Crystal  Space group  System  Method  Surface energy [J/m²]
C₁₄H₁₀O₄N₂  P-1  (001)-oriented surface  ML-r2SCAN+rVV10  0.1
LaRuSi₂  P4/nmm  (113)-oriented surface  ML-DFT (r2SCAN)  1.3